Rough figures, taken from calculations and perturbed at random

orthorhombic nickel monosilicide, diffusion of interstitial C by approximate r2SCAN → migration barrier (along [1 0 0]) 0.8 eV
monoclinic zirconium dioxide, Ta-for-Zr substitution paired with a La-for-Zr substitution by approximate HSE06 → binding energy (positive if they attract) (La_Zr(0) + Ta_Zr(+1) → La_Zr–Ta_Zr(+1)) 0.12 eV